orthorhombic BiSBr (bismuth thiobromide) (space group Pnma) by ML-r2SCAN and r2SCAN+rVV10 → clamped-ion dielectric permittivity ε(∞) 7.48
triclinic K2SnSe3 (space group P-1) by ML-r2SCAN → high-frequency dielectric constant ε_∞ (r2SCAN) 4.21
monoclinic Rb2HgSnSe2S2 (space group C2) by ML-r2SCAN → high-frequency dielectric constant ε_∞ (r2SCAN) 4.82
GaPO4 (space group P6222) by ML-r2SCAN → high-frequency dielectric constant ε_∞ (r2SCAN) 2.42
monoclinic LuTaO4 (lutetium orthotantalate) (space group C2/c) by ML-r2SCAN → high-frequency dielectric constant ε_∞ (r2SCAN) 4.41
monoclinic GdCd4O(BO3)3 (space group C2/m) by ML-r2SCAN and HSE06 → clamped-ion dielectric permittivity ε(∞) 3.45
trigonal MgSi11C11 (space group P3m1) by ML-r2SCAN → clamped-ion dielectric permittivity ε(∞) 6.79
rhombohedral Al4Y6O15 (space group R3) by ML-r2SCAN → high-frequency dielectric constant ε_∞ (r2SCAN) 3.66
cubic ZnCo3Se4 (space group P-43m) by ML-HSE06, on the structure from r2SCAN → ion-clamped dielectric constant from the HSE06 hybrid functional 6.94
Lu4SnTe4 (space group I-4) by ML-HSEsol → clamped-ion dielectric permittivity ε(∞) 11.5
YAgBr3Cl (space group P21) by ML-r2SCAN → high-frequency dielectric constant ε_∞ (r2SCAN) 3.56
Nd5Bi5W3O24 (space group Cmc21) by ML-HSE06 → clamped-ion dielectric permittivity ε(∞) 4.61